Predictions of a model fitted to DFT for real and hypothetical materials:

Calculations on a Ge-site vacancy in calcium metagermanate (P-1, #2) (at the chemical potential limit most favorable to the defect) with ML-r2SCAN with HSE06 band edges (remark: further charges may be stable) yield a midgap formation energy of 4.84 eV.
With ML-r2SCAN with HSE06 band edges, we obtain for a Sr-site vacancy in SrMgAsF (P4/nmm, #129) (at the chemical potential limit most favorable to the defect) (remark: further charges may be stable) a midgap formation energy of 2.02 eV.
Calculations on a N dopant on a Te site in Ca3MgBi16Te28 (Cm, #8) (at the chemical potential limit most favorable to the defect) with ML-r2SCAN with HSE06 band edges (remark: further charges may be stable) yield a midgap formation energy of 2.92 eV.
With ML-r2SCAN with HSE06 band edges, we obtain for a La dopant on a Na site in NaYSe2 (Pmmn, #59) (at the chemical potential limit most favorable to the defect) (remark: further charges may be stable) a midgap formation energy of -1.32 eV.